Values estimated by a neural network for possibly hypothetical materials (not calculations).

ML-HSE06 hybrid DFT run on Pd2ScGeSe5 in Cmc21 finished: estimated band gap = 0.00 eV
ML-HSE06 hybrid DFT run on Rb3CeLa3O8 in R-3m finished: estimated band gap = 4.25 eV
ML-HSE06 hybrid DFT run on Nd4Sc6Be3O19 in P-1 (remark: 4f levels left out) finished: estimated band gap = 4.87 eV
ML-HSE06 hybrid DFT run on niobia in Pm-3m finished: estimated band gap = 2.88 eV
ML-HSE06 hybrid DFT run on CDP in P21/c finished: estimated band gap = 7.09 eV
ML-HSE06 hybrid DFT run on Sr4Eu2SnBi2O2 in P-1 finished: estimated band gap = 0.47 eV
ML-HSE06 hybrid DFT run on Tl3Ti2Br9 in Cmc21 finished: estimated band gap = 2.25 eV
ML-HSE06 hybrid DFT run on BaZn4Ga4Fe4Co in P3m1 finished: estimated band gap = 0.00 eV
ML-HSE06 hybrid DFT run on CoPt3Zn in P222 finished: estimated band gap = 0.00 eV
ML-HSE06 hybrid DFT run on SiMoO4 in Cmmm finished: estimated band gap = 1.03 eV
ML-evGW0 run on Cd2SnSe4 in I-42m finished: estimated band gap = 2.34 eV
ML-HSE06 hybrid DFT run on Sr2Cu4AsO2F5 in P2/m finished: estimated band gap = 0.80 eV
ML-HSE06 hybrid DFT run on KMg2(AlF4)F4 in P21/m finished: estimated band gap = 9.23 eV
ML-HSE06 hybrid DFT run on Zn2IrWO6 in R3 finished: estimated band gap = 1.45 eV
ML-HSE06 hybrid DFT run on Fr2KRhF6 in Fm-3m finished: estimated band gap = 4.67 eV
ML-HSE06+D3 run on Y2Se2S in Immm finished: estimated band gap = 2.04 eV